Sr3ZnO4 [R-3c] was studied in ML-r²SCAN, where its high-frequency dielectric constant equals 3.69.

Within ML-HSE06, NbMn2O4 [I4_1/amd, #141] is found to have a high-frequency dielectric constant of 5.00.

Si2OS3 [R-3, #148] was studied in ML-r2SCAN and r2SCAN+rVV10, where its high-frequency dielectric constant equals 3.61.

C12H12Cl2CdN2O2 [P-1, #2] was studied in ML-r2SCAN and r2SCAN+rVV10, where its high-frequency dielectric constant equals 3.11.

Rb6BaSi8O20 [P4/mbm, #127] was studied in ML-r²SCAN, where its high-frequency dielectric constant equals 2.40.

Within ML-HSE06, Cs8ZrGe3O12 [Cmce, #64] is found to have a high-frequency dielectric constant of 2.89.

Within ML-HSE06, SmHP4O12 [P-1, #2] is found to have a high-frequency dielectric constant of 2.51.

Within ML-HSE06, MgBe4CdSe6 [Ama2] is found to have a high-frequency dielectric constant of 5.44.